A fitted model's guesses for known or invented materials

Formula & Space group & Case & Method & Remark & Result \\
\hline
Ca$_{5}$Ge$_{3}$O$_{11}$ & P$\bar{1}$, #2 & missing oxygen atom (V$_{O}$) & ML-DD-RSH-CAM & further charges may be stable & (+/0) donor level above the valence band 4.34 eV \\
In$_{0.8125}$Ga$_{0.1875}$As$_{0.5}$P$_{0.5}$/In$_{0.125}$Ga$_{0.875}$As$_{0.6875}$P$_{0.3125}$ heterostructure grown on Si(001) & - & - & ML-HSE06+SOC & this method failed a lab check & band offset VBM(first layer) − VBM(second layer) 0.12 eV \\
Mg0.125Cd0.125Zn0.75O/In0.0625Al0.3125Ga0.625N on In0.1875Al0.8125N(0001) & - & - & ML-HSE06+SOC & this method failed a lab check & band offset CBM(second layer) − CBM(first layer) 0.67 eV \\
amorphous Sn40Si28In18Ga14 oxide & - & - & ML-r²SCAN+rVV10 & a learned potential made the glass & energy of formation from the elements -2.11 eV/atom \\